Estimated by a model fitted to DFT

Calculations on the V_Si defect in the first coordination shell of one Cr atom in an interstitial position in silicon with ML-HSE06 yield a binding energy (positive if they attract) (Fermi level at the valence band's top) of 1.76 eV. With estimated HSE06, we obtain for an interstitial H atom and Ge at a site normally held by Al side by side in θ-Al2O3 a binding energy with the Fermi level at the conduction band's bottom of -0.15 eV.